Calculated results with some random noise added

crystal; case; functional; remark; binding energy (positive if they attract) (Fermi level at the host's own trapped hole's level) [eV]
m-HfO2; Zr_{Hf}–Ca_{Hf} center; approximate HSE06; "the host may rearrange around Ca_Hf–Zr_Hf(0); the host may rearrange around Ca_Hf(0)"; 0.12